Output of a DFT surrogate for known or invented materials.

Q: What does ML-r2SCAN+rVV10 give for ScAl7InAs9 (F-43m)?
A: The mean lattice thermal conductivity with one isotope of each element at 300 K by the Boltzmann equation in r2SCAN is 23.5 W/(m K).